Estimates for ideal, clean interfaces

Pt(001) coating on B-terminated aluminium diboride-structured AlB2(0001)
functional: surrogate r2SCAN+rVV10
remark: this method has passed no lab check, and failed one on pairs that react
work of separation: 3.76 J/m²

tetragonal ZrAl3(001)/tetragonal RuO2(110) stack
functional: surrogate r2SCAN+rVV10
work of separation: 3.71 J/m²

rhombohedral KErS2(0001)/trigonal Sm2O2S(0001) stack
functional: surrogate r2SCAN+rVV10
work of separation: 0.26 J/m²

Ce(001) coating on FeSi-structured CoSi(110)
functional: surrogate r2SCAN+rVV10
remark: this method has passed no lab check, and failed one on pairs that react
work of separation: 3.25 J/m²

Ir(111) coating on Sc-terminated aluminium diboride-structured ScB2(11−21)
functional: surrogate r2SCAN+rVV10
remark: this method has passed no lab check, and failed one on pairs that react
work of separation: 3.45 J/m²

tetragonal Hf3Te2(001)/hexagonal Ti3AlC2(0001) stack
functional: surrogate r2SCAN+rVV10
work of separation: 2.24 J/m²

cubic Fe3Si(111)/cubic K2PtCl6(110) stack
functional: surrogate r2SCAN+rVV10
remark: this method failed a lab check: work of separation
work of separation: 1.56 J/m²

rhombohedral KErTe2(10-14)/cubic AlAs(110) stack
functional: surrogate r2SCAN+rVV10
work of separation: 0.5 J/m²

cubic Na(100)/cubic ScNi2(100) stack
functional: surrogate r2SCAN+rVV10
work of separation: 1.27 J/m²

Pm-3m LuMg(111) on Fm-3m DyH2(110)
functional: surrogate r2SCAN+rVV10
work of separation: 1.59 J/m²

hexagonal ZrTe(10-10)/monoclinic Ga2Se3(010) stack
functional: surrogate r2SCAN+rVV10
remark: this method failed a lab check: work of separation
work of separation: 0.32 J/m²

4H SiC(0001)A on P63mc AlN(0001)A
functional: surrogate r2SCAN+rVV10
work of separation: 4.72 J/m²